These calculated values have been blurred a little, so none is exact.

For reference, the approximate r2SCAN meta-GGA three-dimensional migration energy for migration of the silicon interstitial in zinc blende GaAs (neutral charge state) is 0.85 eV.
The predicted pairing energy for neutral pair from neutral constituents (positive if bound) for a complex of an oxygen-site vacancy and a sodium-for-zinc substitution in wurtzite ZnO (No. 186) (remark: a level of Na_Zn may be missing), using approximate HSE06 hybrid DFT, is 2.1 eV.
The Gibbs energy of GB segregation that approximate r2SCAN meta-GGA assigns to B dissolved in W at 600 K is -3.79 eV.
With exchange and correlation described by approximate HSE06 hybrid DFT, the pairing energy for neutral pair from neutral constituents (positive if bound) for Fe on Ga's site next to In on Ga's site in beta-Ga2O3 (C2/m) is -0.6 eV.
Going by approximate r2SCAN meta-GGA, the upper bound to the energy barrier for migration in three dimensions for migration of the nitrogen interstitial in α-quartz GeO₂ (3+ charge state) should be 1.33 eV.
The conduction band offset Ec(GeS) − Ec(BaSnO₃) for GeS(001)/BaSnO₃(110), according to approximate r2SCAN+rVV10 with HSE06 band edges, is about 0.81 eV.
The approximate HSE06 hybrid DFT result for the (1+/0) level relative to the valence band maximum of Mg on Al's site next to a vacancy of La in rhombohedral LaAlO3 (R-3c) (remark: the host may rearrange around Mg_Al–v_La(+1); a lower state of Mg_Al–v_La(+1) may be missing; the host may rearrange around Mg_Al–v_La(0)) is about 0.42 eV.
Note on Ag on Zn's site next to a vacancy of Zn in zinc-blende ZnS (F-43m) (remark: the host may rearrange around Ag_Zn–v_Zn(0); Ag_Zn–v_Zn can rearrange into a lower defect): pairing energy for neutral pair from neutral constituents (positive if bound) with approximate HSE06 hybrid DFT is 0.28 eV.
In the approximate r2SCAN with HSE06 band edges description of a Sn₃Mo/ZrO₂ gate stack (remark: a learned potential made the glass; doubtful), the p-type Schottky barrier is 3.57 eV.
The approximate HSE06 hybrid DFT prediction for the highest transition-state energy among solute hops of Zr migration by the vacancy mechanism in Al2O3 (R-3c, corundum, on Al's site, paired with a vacancy of Al, charge -2) is about 2.26 eV.
The table lists the approximate HSE06 hybrid DFT pairing energy for neutral pair from neutral constituents (positive if bound) for a complex of a magnesium-for-aluminum substitution and a hafnium-for-aluminum substitution in theta-Al₂O₃ (No. 12) as 5.70 eV.
Approximate r2SCAN (Ansatz, on a learned potential's structure, grain ang: 11, mesh ang: 32) puts the segregation energy per defect for a Σ3(112) grain boundary in W with Si for its tight atom at about -0.36 eV.
Turning to the Ge₀.₅Si₀.₅/Sn₀.₁₂₅Ge₀.₈₇₅ interface, coherently strained to (001)-oriented Ge, the approximate HSE06 with spin–orbit coupling valence band offset Ev(Si₀.₅Ge₀.₅) − Ev(Ge₀.₈₇₅Sn₀.₁₂₅) amounts to -0.76 eV.
[approximate r2SCAN+rVV10 with HSE06 band edges] The valence band offset Ev(ZrSeS) − Ev(PtS₂) for PtS2 on ZrSeS (remark: this method failed a lab check: barrier for holes) is about 1.12 eV.
